Compound & Functional & Remark & Density [g/cm³] \\
\hline
amorphous As24Sb32S23Se21 & ML-r²SCAN+rVV10 & a learned potential made the glass & 4.71 \\
amorphous Nb52Sr48 oxide & ML-r²SCAN+rVV10 & a learned potential made the glass & 4.57 \\